According to ML-r2SCAN, Ir3Pd [Pm-3m, no. 221] has a transport spin polarisation of -1 %.
At the ML-r2SCAN level, Mn2GaAg3Te2Se5 [P-62m] shows a transport spin polarisation of 70 %.
At the ML-r2SCAN level, MnAl3Zr4 [Pmm2, no. 25] shows a transport spin polarisation of 15 %.
At the ML-r2SCAN level, VRu2Ir [Ama2] shows a transport spin polarisation of 5 %.
According to ML-r2SCAN, NiPd6Au [P4/mmm, no. 123] has a transport spin polarisation of 27 %.
According to ML-r2SCAN, Ti4RuO2 [I4/mmm, no. 139] has a transport spin polarisation of 2 %.
According to ML-r2SCAN, Y2Ir2Zn3 [C2/m] has a transport spin polarisation of 7 %.
According to ML-r2SCAN, BiRhRuO6 [P-31c] has a transport spin polarisation of 61 %.
According to ML-r2SCAN, LaY3Fe34C6 [P1] has a transport spin polarisation of 52 %.
According to ML-r2SCAN, Sc3RuAl8 [R3m] has a transport spin polarisation of -11 %.
At the ML-r²SCAN+rVV10 level, K2AlU2Se6 [C2/m, no. 12] shows a transport spin polarisation of 100 %.
At the ML-r2SCAN level, Mg3Sc21Mo3Pd4 [P3m1, no. 156] shows a transport spin polarisation of -4 %.
According to ML-r2SCAN, Be12Sb6Os2Ru [P4/nmm, no. 129] has a transport spin polarisation of 8 %.
At the ML-r²SCAN+U level, Ni3(O2)4 [R-3] shows a transport spin polarisation of 77 %.
According to ML-r2SCAN, Zr2Cu2Ag [P4/mbm] has a transport spin polarisation of 0 %.
At the ML-r2SCAN level, Ba3Ni7Rh2 [Pbam, no. 55] shows a transport spin polarisation of 20 %.